Compound; Symmetry; Case; Theory; Remark; ΔH_f (E_F = E_VBM + E_g/2) [eV]
Rb3Sb; P6_3/mmc; point defect Sr_Rb, optimal growth conditions for forming the defect; ML-r²SCAN+rVV10 with HSE06 band edges; further charges may be stable; -0.1
Zr2Pt2GaBi; I-42d; Ge on Bi's site, in the growth that favours it most; ML-r²SCAN with HSE06 band edges; further charges may be stable; 0.1
MoO3; P2_1/c; point defect V_O, optimal growth conditions for forming the defect; ML-r²SCAN with HSE06 band edges; further charges may be stable; -0.9
ordered In0.75Al0.25Sb; P-43m; point defect Si_Al, optimal growth conditions for forming the defect; ML-r²SCAN+rVV10 with HSE06 band edges; further charges may be stable; 0.7